an ML model of a dielectric-dependent hybrid with spin–orbit coupling predicts that β-Al1.25In0.25Ga0.5O3/β-Al1.5Ga0.5O3, pseudomorphic on β-Al0.75Ga1.25O3(001) (remark: this method failed a lab check) has a conduction band offset Ec(β-Al1.5Ga0.5O3) − Ec(β-Al1.25In0.25Ga0.5O3) of 0.69 eV.

an ML model of a dielectric-dependent hybrid with spin–orbit coupling predicts that KNbO3/CaTiO3 on LaInO3(001) (remark: this method failed a lab check) has a conduction band offset Ec(CaTiO3) − Ec(KNbO3) of 0.63 eV.

an ML model of a dielectric-dependent hybrid with spin–orbit coupling gives BaHf0.75Ti0.25O3/SrSnO3, pseudomorphic on SrHf0.25Ti0.75O3(001) (remark: this method failed a lab check) a conduction band offset Ec(SrSnO3) − Ec(BaHf0.75Ti0.25O3) of -0.47 eV.

an ML model of a dielectric-dependent hybrid with spin–orbit coupling gives LaGaO3/SrHf0.5Ti0.5O3, pseudomorphic on KNbO3(001) (remark: this method failed a lab check) a conduction band offset Ec(SrHf0.5Ti0.5O3) − Ec(LaGaO3) of -0.91 eV.

an ML model of a dielectric-dependent hybrid with spin–orbit coupling predicts that Ba0.5Pb0.5Zr0.25Hf0.75O3/PbHf0.25Sn0.75O3 on SrHfO3(001) (remark: this method failed a lab check) has a conduction band offset Ec(PbHf0.25Sn0.75O3) − Ec(Ba0.5Pb0.5Zr0.25Hf0.75O3) of -0.71 eV.

an ML model of a dielectric-dependent hybrid with spin–orbit coupling gives BaTiO3/Ba0.5Pb0.5SnO3, pseudomorphic on KTaO3(001) (remark: this method failed a lab check) a conduction band offset Ec(Ba0.5Pb0.5SnO3) − Ec(BaTiO3) of -0.11 eV.

an ML model of a dielectric-dependent hybrid with spin–orbit coupling gives LaAl0.25Y0.75O3/LaScO3, pseudomorphic on La0.5Bi0.5InO3(001) (remark: this method failed a lab check) a conduction band offset Ec(LaScO3) − Ec(LaAl0.25Y0.75O3) of -0.60 eV.

an ML model of a dielectric-dependent hybrid with spin–orbit coupling gives KTaO3/NaSbO3, pseudomorphic on KTaO3(001) (remark: this method failed a lab check) a conduction band offset Ec(NaSbO3) − Ec(KTaO3) of -1.36 eV.

an ML model of a dielectric-dependent hybrid with spin–orbit coupling predicts that K0.5Ag0.5TaO3/K0.5Ag0.5Nb0.75Sb0.25O3, pseudomorphic on CaTiO3(001) (remark: this method failed a lab check) has a conduction band offset Ec(K0.5Ag0.5Nb0.75Sb0.25O3) − Ec(K0.5Ag0.5TaO3) of -0.64 eV.

an ML model of a dielectric-dependent hybrid with spin–orbit coupling gives LaGa0.75Sc0.25O3/YGa0.25Lu0.75O3 on SrSnO3(001) (remark: this method failed a lab check) a conduction band offset Ec(YGa0.25Lu0.75O3) − Ec(LaGa0.75Sc0.25O3) of -0.05 eV.

an ML model of a dielectric-dependent hybrid with spin–orbit coupling predicts that LaAl0.5In0.5O3/NaSbO3, pseudomorphic on SrHf0.5Ti0.5O3(001) (remark: this method failed a lab check) has a conduction band offset Ec(NaSbO3) − Ec(LaAl0.5In0.5O3) of -3.92 eV.

an ML model of a dielectric-dependent hybrid with spin–orbit coupling gives PbSnO3/BiLuO3, pseudomorphic on LaIn0.25Y0.75O3(001) (remark: this method failed a lab check) a conduction band offset Ec(BiLuO3) − Ec(PbSnO3) of 1.09 eV.

an ML model of a dielectric-dependent hybrid with spin–orbit coupling gives LaAl0.25Sc0.75O3/K0.5Ag0.5NbO3, pseudomorphic on BaSn0.25Ti0.75O3(001) (remark: this method failed a lab check) a conduction band offset Ec(K0.5Ag0.5NbO3) − Ec(LaAl0.25Sc0.75O3) of -3.18 eV.

an ML model of a dielectric-dependent hybrid with spin–orbit coupling predicts that LaScO3/Ba0.5Ca0.5TiO3, pseudomorphic on Ba0.5Sr0.5ZrO3(001) (remark: this method failed a lab check) has a conduction band offset Ec(Ba0.5Ca0.5TiO3) − Ec(LaScO3) of -2.62 eV.

an ML model of a dielectric-dependent hybrid with spin–orbit coupling gives β-Al1.5Ga0.5O3/β-Al1.5In0.5O3 on β-Ga2O3(010) (remark: this method failed a lab check) a conduction band offset Ec(β-Al1.5In0.5O3) − Ec(β-Al1.5Ga0.5O3) of -0.66 eV.

an ML model of a dielectric-dependent hybrid with spin–orbit coupling predicts that AgNbO3/LaAlO3 on SrHf0.5Ti0.5O3(001) (remark: this method failed a lab check) has a conduction band offset Ec(LaAlO3) − Ec(AgNbO3) of 2.31 eV.